Surrogate-model predictions

Formula; Symmetry; Case; Functional; Remark; Result
elemental silicon (Si); -; selenium–tantalum defect pair (SeSi–TaSi); ML-predicted HSE06; shallow levels aren't counted; (+2/+1) charge transition level above the VBM 0.13 eV
gallium(III) arsenide (GaAs); -; manganese–vacancy defect pair (MnGa–VAs); surrogate HSE06; shallow levels aren't counted; (+2/0) charge transition level above the VBM 0.18 eV
4H-carborundum; -; gallium–sulfur defect pair (GaC–SC); ML-predicted HSE06; -; complex binding energy for (Ga_C-S_C)^{0} from Ga_C^{-1} + S_C^{+1} (energy released on pairing) 0.53 eV
alpha-aluminium oxide; -; indium–silicon defect pair (InAl–SiAl); estimated HSE06; -; complex binding energy for Fermi level at the conduction band minimum (energy released on pairing) 0.31 eV
diamond (carbon); -; aluminum–copper defect pair (Al_C–Cu_i); ML-predicted HSE06; -; complex binding energy for (Al_C-Cu_i)^{-1} from Al_C^{-1} + Cu_i^{0} (energy released on pairing) 0.4 eV
β-gallia; -; calcium–tin defect pair (CaGa–SnGa); ML-predicted HSE06; -; complex binding energy for (Ca_Ga-Sn_Ga)^{+1} from Ca_Ga^{0} + Sn_Ga^{+1} (energy released on pairing) 0.14 eV
hafnium dioxide (HfO2); Pca2_1; niobium–silicon defect pair (NbHf–SiHf); surrogate HSE06; -; complex binding energy for Fermi level in the middle of the gap (energy released on pairing) 0.43 eV
germanium (Ge); -; silicon–chlorine defect pair (Si_Ge–Cl_i); estimated HSE06; shallow levels aren't counted; (+1/0) charge transition level above the VBM 0.7 eV
zinc telluride (ZnTe); -; interstitial molybdenum diffusion, q=+4; ML-estimated r²SCAN; -; migration barrier 1.47 eV
rhombohedral lanthanum aluminum oxide; R-3c; interstitial calcium diffusion, q=+2; ML-estimated r²SCAN; -; migration barrier 1.51 eV
BN; P63/mmc; Bi migration by the interstitial mechanism, hexagonal, charge +2; ML-predicted r²SCAN; -; migration barrier 0.48 eV
molybdenite (molybdenum(IV) sulfide); P6_3/mmc; titanium–iron defect pair (Ti_Mo–Fe_i); estimated HSE06; -; complex binding energy for Fermi level in the middle of the gap (energy released on pairing) 1.55 eV
wurtzite ZnO; P63mc; Ca on Zn's site next to interstitial Li; surrogate HSE06; -; complex binding energy for (Ca_Zn-Li_i)^{+1} from Ca_Zn^{0} + Li_i^{+1} (energy released on pairing) 0.06 eV
monoclinic ZrO2; P21/c; Ge on Zr's site next to Re on Zr's site; surrogate HSE06; -; complex binding energy for (Ge_Zr-Re_Zr)^{+1} from Ge_Zr^{0} + Re_Zr^{+1} (energy released on pairing) 0.21 eV
c-indium sesquioxide; -; yttrium–oxygen defect pair (Y_In–O_i); surrogate HSE06; -; complex binding energy for neutral defects (energy released on pairing) 0.48 eV
CuAu-I ordered In0.5Ga0.5As; -; chlorine–lithium defect pair (ClAs–LiGa), atomically ordered alloy; ML-predicted HSE06; -; complex binding energy for neutral defects (energy released on pairing) 2.9 eV
indium(III) phosphide (InP); -; interstitial manganese diffusion, q=+3; estimated r²SCAN; -; migration barrier 1.18 eV
indium gallium zinc oxide (InGaZnO4); P2/m; tantalum–vacancy defect pair (TaZn–VZn), atomically ordered alloy; surrogate HSE06; -; complex binding energy for (Ta_Zn-V_Zn)^{+2} from Ta_Zn^{+3} + V_Zn^{-1} (energy released on pairing) 1.86 eV
zinc(II) selenide (ZnSe); -; calcium–scandium defect pair (CaZn–ScZn); estimated HSE06; -; complex binding energy for (Ca_Zn-Sc_Zn)^{+1} from Ca_Zn^{0} + Sc_Zn^{+1} (energy released on pairing) 0.06 eV
aluminium nitride (AlN); -; lutetium–chlorine defect pair (Lu_Al–Cl_i); estimated HSE06; shallow levels aren't counted; (0/−1) charge transition level above the VBM 3.18 eV
rutile stannic oxide; P4_2/mnm; interstitial bromine diffusion, q=+1; ML-r²SCAN; -; migration barrier 0.48 eV
alpha-quartz germanium oxide; -; silver–hafnium defect pair (AgGe–HfGe); surrogate HSE06; -; complex binding energy for (Ag_Ge-Hf_Ge)^{+1} from Ag_Ge^{+1} + Hf_Ge^{0} (energy released on pairing) 0.57 eV
rhombohedral lithium metatantalate; R3c; interstitial arsenic diffusion, q=-1; surrogate HSE06; -; migration barrier 0.75 eV
fluorite-type calcium difluoride; Fm-3m; interstitial vanadium diffusion, q=+2; ML-predicted r²SCAN; -; migration barrier 2.12 eV